These calculated values have been blurred a little, so none is exact

compound & symmetry & system & theory & remark & result \\
\hline
SnO & - & diffusing Cl interstitials with charge +1, tetragonal & approximate HSE06 & - & energy barrier for diffusion (excluding formation) (within the (0 0 1) plane) 1.59 eV \\
rutile TiO2 & - & O-site N with an adjacent O vacancy, q = +1 & approximate r2SCAN & The test that the top is a first-order saddle didn't settle & migration barrier (in all three dimensions) 1.22 eV \\
HfSiO4 & I41/amd & interstitial aluminum diffusion, zircon-type, charge +3 & approximate r2SCAN & - & migration barrier (along [0 0 1]) 1.26 eV \\
HfZrO4 & Pc & C_int with charge -2, ordered ferroelectric & approximate r2SCAN & - & migration barrier (along [1 0 0]) 1.56 eV \\
β-Ga2O3 & - & Cu atom at an interstitial site carrying total charge +1 & approximate HSE06 & - & migration barrier (along [0 1 0]) 0.26 eV \\
GaP & - & Y_Ga–V_Ga pair with charge -3, zinc-blende & approximate HSE06 & - & migration barrier (in all three dimensions) 2.5 eV \\
cubic BN & - & Hf_i with charge +4 & approximate r2SCAN & - & rate-limiting migration barrier (in all three dimensions) 4.14 eV \\
ZnTe & F-43m & interstitial Mg diffusion, zinc-blende, charge +2 & approximate HSE06 & - & migration energy (in all three dimensions) 0.76 eV \\
SiC & F-43m & interstitially diffusing B with charge +3, 3C & approximate r2SCAN & - & long-range migration barrier (in all three dimensions) 2.68 eV \\
crystalline InGaZnO4, with Ga and Zn ordered in rows & - & interstitial Si atom with charge +4 & approximate HSE06 & In r2SCAN a form with the displaced host atom further from the guest, or the host further rearranged, lies up to 0.4 eV below the lowest compact form & migration barrier (along [0 1 0]) 2.07 eV \\
Ag & Fm-3m & interstitial H diffusion, fcc & approximate r2SCAN & - & energy barrier for diffusion (excluding formation) (in all three dimensions) 0.16 eV \\
bixbyite In2O3 & - & diffusing Cl interstitials in the +1 charge state & approximate r2SCAN & - & rate-limiting migration barrier (in all three dimensions) 1.4 eV \\
silicon & - & Ag atom at an interstitial site in the +1 charge state & approximate HSE06 & - & migration enthalpy (in all three dimensions) 0.11 eV \\
ZrN & Fm-3m & Re(Zr) diffusing via V(Zr), rock-salt & approximate r2SCAN & The lowest form has the vacancy as far from the guest as the definition allows, so they may repel, and be kept together only by the definition & energy barrier for diffusion (excluding formation) (in all three dimensions) 3.82 eV \\
cuprite Cu2O & - & Ti atom at an interstitial site in charge state +2 & approximate r2SCAN & At the lowest form or the saddle a carrier is only weakly bound, and spreads over much of the supercell; The lowest form's or the saddle's largest moves, in the smaller cell and then in HSE06, add up to over 0.8 Å, so HSE06's value is less sure; At the highest saddle the closed shell isn't the lowest electronic state & long-range migration barrier (in all three dimensions) 1.11 eV \\
ZnSe & F-43m & interstitial S atom carrying total charge 0, zinc-blende & approximate HSE06 & - & migration barrier (in all three dimensions) 0.09 eV \\
CdTe & F-43m & Mg interstitial in the +2 charge state, zinc-blende & approximate r2SCAN & - & long-range migration barrier (in all three dimensions) 0.89 eV \\
diamond & - & S on interstitial sites in charge state 0 & approximate r2SCAN & - & migration barrier (in all three dimensions) 4.36 eV \\
MgO & Fm-3m & Na migration by the interstitial mechanism, rock-salt, charge +1 & approximate r2SCAN & - & rate-limiting migration barrier (in all three dimensions) 0.14 eV \\
InGaAs2 & - & mobile interstitial Li [+1], ordered zinc-blende & approximate r2SCAN & - & migration energy (within the (0 0 1) plane) 1.13 eV \\
Y2O3 & - & interstitial Zn carrying total charge 0, bixbyite & approximate HSE06 & In r2SCAN a form with the displaced host atom further from the guest, or the host further rearranged, lies up to 0.4 eV below the lowest compact form & long-range migration barrier (in all three dimensions) 0.3 eV \\
Sc2O3 & Ia-3 & ruthenium migration by the interstitial mechanism, bixbyite, charge +2 & approximate r2SCAN & At the highest saddle the closed shell isn't the lowest electronic state; If the spin changes on the way, to 2 unpaired electrons, the barrier in r2SCAN could be as low as 3.01 eV; If the spin changes on the way, to 2 unpaired electrons, the barrier in HSE06 could be as low as 3.08 eV & migration energy (in all three dimensions) 3.61 eV \\
WS2 & P63/mmc & Ge migration by the interstitial mechanism, bulk 2H, charge +2 & approximate HSE06 & r2SCAN's barrier changed by -0.18 eV from the smaller supercell to the larger, so it may not be converged in the cell's size & migration barrier (within the (0 0 1) plane) 1.04 eV \\
GaAs & F-43m & Ar atom at an interstitial site in the 0 charge state, zinc-blende & approximate r2SCAN & - & energy barrier for diffusion (excluding formation) (in all three dimensions) 1.64 eV \\
Si2N2O & Cmc21 & interstitial Ge diffusion, orthorhombic, charge +2 & approximate HSE06 & - & hopping barrier for long-range diffusion (along [0 0 1]) 0.12 eV \\
zinc-blende AlAs & - & S on the As site paired with a As vacancy in the +2 charge state & approximate r2SCAN & The guest and the vacancy have formal charges of one sign, so they may repel, and be kept together only by the definition & diffusion barrier (in all three dimensions) 2.69 eV \\
ZnO & - & substitutional S on the O sublattice diffusing with a O vacancy in charge state +2, wurtzite & approximate r2SCAN & - & long-range migration barrier (within the (0 0 1) plane) 1.51 eV \\
Rh & Fm-3m & migration of interstitial O, fcc & approximate r2SCAN & - & rate-limiting migration barrier (in all three dimensions) 1.46 eV \\
ZrSiO4 & I41/amd & Ru(i) carrying total charge +1, zircon-type, unpaired electrons: 1 & approximate HSE06 & If the spin changes on the way, to 3 unpaired electrons, the barrier in r2SCAN could be as low as 1.00 eV; If the spin changes on the way, to 3 unpaired electrons, the barrier in HSE06 could be as low as 1.02 eV & activation energy for migration (at least along [0 0 1]) 1.67 eV \\
LiTaO3 & R3c & Au on interstitial sites, q = +1, rhombohedral & approximate r2SCAN & The r2SCAN search in 80 sites also met a path whose top is at only about 1.3 eV & kinetic barrier to long-range diffusion (within the (0 0 1) plane) 1.89 eV \\
rock-salt TiC & - & interstitial H & approximate r2SCAN & - & rate-limiting migration barrier (in all three dimensions) 0.3 eV \\
α-quartz SiO2 & - & Pt on interstitial sites in the 0 charge state & approximate r2SCAN & - & migration barrier (along [0 0 1]) 0.77 eV \\